Machine-learning estimates, not calculations

compound; symmetry; case; method; remark; result
monoclinic HfO2; -; K at a Hf site next to Mg on the Hf site; estimated HSE06; -; binding energy for all-neutral constituents 1.7 eV
4H-SiC; P63mc; O substituting for C directly beside the Pt-on-Si substitution; ML-predicted HSE06; -; complex binding energy for total charge -2 2.8 eV
wurtzite AlN; -; chlorine on the nitrogen site next to substitutional manganese on the aluminum sublattice; ML-HSE06; -; binding energy (positive if they attract) (Cl_N(+2) + Mn_Al(+1) → Cl_N–Mn_Al(+3)) -0.73 eV
diamond-cubic Ge; -; O_Ge-Sb_Ge pair; ML-HSE06; -; binding energy at E_F = mid-gap 1.02 eV
cubic diamond (C); -; B on C's site next to a vacancy of C; ML-predicted HSE06; -; pair binding energy (B_C(-1) + v_C(+2) → B_C–v_C(+1)) 3.79 eV
ZrO2; P21/c; interstitially diffusing Co with charge +3, monoclinic; surrogate r2SCAN; -; migration energy 3.42 eV
CdTe; F-43m; Zr_i, q = +4, zinc-blende; ML-r2SCAN; -; migration barrier 1.55 eV
wurtzite GaN; -; Ga_i-Na_i pair; ML-estimated HSE06; -; complex binding energy with E_F at the conduction band's bottom 0.32 eV
InGaZnO4; P2/m; 1NN complex of Sn substituting for Ga with an extra N atom between lattice sites, an ordered alloy; ML-predicted HSE06; -; Fermi-level-dependent binding energy at mid-gap -0.25 eV
alpha-SnO; P4/nmm; nearest-neighbor pair of a Mo atom occupying a Sn site and a Ge atom occupying a Sn site; ML-predicted HSE06; -; binding energy (positive if they attract) (Fermi level at the conduction band's bottom) -0.06 eV
cubic Sc2O3; Ia-3; interstitial oxygen beside indium on the scandium site; ML-HSE06; shallow levels aren't counted; position of the +2/+1 level above the VBM 0.69 eV
α-quartz SiO2; -; As_Si substitution paired with interstitial K; surrogate HSE06; shallow levels aren't counted; +2/+1 level, VBM-referenced 2.9 eV
alpha-quartz GeO2; P3121; complex of substitutional Y on the Ge site and one Be atom in an interstitial position at nearest-neighbour separation; surrogate HSE06; shallow levels aren't counted; ε(+2/+1) − E_V 0.54 eV
wurtzite ZnO; -; nearest-neighbour pair of an interstitial Co atom and the Ge-on-Zn substitution; estimated HSE06; -; complex binding energy, Ge_Zn(0) + Co_i(+1) → Ge_Zn–Co_i(+1) 0.24 eV
zinc-blende GaAs; -; Be on Ga's site next to interstitial Cl; estimated HSE06; -; pair binding energy (Be_Ga(-1) + Cl_i(-1) → Be_Ga–Cl_i(-2)) 0 eV
HfZrO4; Pc; complex of a La atom occupying a Hf site and a Cu_i interstitial, an ordered alloy; estimated HSE06; -; pair binding energy for a Fermi level at mid-gap 0.32 eV
periclase (MgO); -; single Cl atom replacing O immediately neighbouring a single Ti atom replacing Mg; estimated HSE06; -; binding energy (positive if they attract) (Fermi level at mid-gap) -0.36 eV
beta-Si3N4; P63/m; Fe on the Si site next to interstitial O; ML-HSE06; shallow levels aren't counted; transition level above valence band (0/-1) 1.37 eV
hexagonal La2O3; -; Si at a site normally held by La as a nearest neighbour of the Al-on-La substitution; ML-predicted HSE06; shallow levels aren't counted; +2/+1 level, VBM-referenced 0.67 eV
zinc-blende ZnS; -; Ga on Zn's site next to Re on Zn's site; estimated HSE06; shallow levels aren't counted; transition level above valence band (+1/0) 2.56 eV
β-Ga2O3; -; one Si atom in place of a host Ga atom as a nearest neighbour of interstitial C; surrogate HSE06; shallow levels aren't counted; (+2/+1) level measured from the valence band maximum 2.88 eV
cubic Y2O3; Ia-3; nearest-neighbor pair of nitrogen on the oxygen site and lithium substituting for yttrium; surrogate HSE06; -; binding energy (positive if they attract) (Li_Y(-2) + N_O(+2) → Li_Y–N_O(0)) 2.37 eV
BAs; F-43m; Au migration by the interstitial mechanism, zinc-blende, charge -1; ML-r2SCAN; -; migration barrier 1.22 eV
fcc Pt; -; Sn on the Pt site paired with a Pt vacancy; surrogate r2SCAN; -; diffusion barrier 1.4 eV
HfSiO4; I41/amd; migration of interstitial manganese, zircon-type, charge 0; surrogate HSE06; -; migration energy 0.56 eV
α-Al2O3; -; Na_Al substitutional defect paired with the Ti-on-Al substitution at nearest-neighbour distance; ML-estimated HSE06; -; stabilization energy of the pair in Na_Al(-2) + Ti_Al(+1) → Na_Al–Ti_Al(-1) 1.29 eV
bulk hexagonal BN; -; beryllium at a boron site paired with sodium substituting for boron; ML-predicted HSE06; -; energy lowering upon pairing, Be_B(0) + Na_B(0) + h⁺ → Be_B–Na_B(+1) 2.05 eV
orthorhombic Si2N2O; -; single O atom replacing N as a nearest neighbour of Ga on the Si sublattice; ML-predicted HSE06; shallow levels aren't counted; E_C − ε(+1/0) 6.59 eV
zinc-blende AlAs; -; interstitial Zr with charge 0; ML-predicted r2SCAN; -; diffusion barrier 1.77 eV
rutile SnO2; -; Ti on the Sn site next to a vacant Sn site; surrogate HSE06; -; defect-pair binding energy for Ti_Sn(0) + v_Sn(0) → Ti_Sn–v_Sn(0) 1.02 eV
bixbyite In2O3; -; substitutional Be on the In site next to the Ca-on-In substitution; ML-estimated HSE06; -; energy lowering upon pairing, Be_In(+1) + Ca_In(0) → Be_In–Ca_In(+1) 1.24 eV
diamond cubic Si; Fd-3m; C_Si-Na_Si pair; estimated HSE06; -; energy released by the reaction C_Si(0) + Na_Si(0) → C_Si–Na_Si(0) 1.18 eV